Estimated by a model fitted to DFT

At the estimated HSE level, a Mn_i-Si_Ga pair in wurtzite GaN [P63mc, hexagonal] shows a pair binding energy for (Si_Ga-Mn_i)^• formed from Si_Ga^• + Mn_i^× (energy released on pairing) of 0.14 eV.
At the ML-predicted HSE level, a V_C-P_C pair in 4H-SiC (remark: shallow levels aren't counted) shows a (0/-) thermodynamic transition level above the valence band edge of 2.23 eV.
At the surrogate HSE level, a Co_i-Ga_Al pair in α-Al2O3 shows a pair binding energy for (Ga_Al-Co_i)^• formed from Ga_Al^× + Co_i^• (energy released on pairing) of 0.1 eV.
At the estimated HSE level, a Be_i-F_O pair in monoclinic HfO2 [P21/c, monoclinic] shows a pair binding energy for (F_O-Be_i)^••• formed from F_O^• + Be_i^•• (energy released on pairing) of -0.45 eV.
At the ML-estimated HSE level, a Te_O-Si_Ga pair in beta-Ga2O3 [C2/m, monoclinic] shows a pair binding energy for (Si_Ga-Te_O)^••• formed from Si_Ga^• + Te_O^•• (energy released on pairing) of -0.94 eV.